According to ML-r²SCAN+rVV10 with HSE06 band edges, Pb (100) [Fm-3m] on top of La2O3 (110) [Ia-3] (remark: this method failed a lab check) has an electron injection barrier of 1.75 eV.
At the ML-r²SCAN+rVV10 with HSE06 band edges level, TiN (100) [Fm-3m] on top of NdScO3 (100) [Pnma] (remark: this method failed a lab check; 4f levels left out) shows an electron injection barrier of 1.82 eV.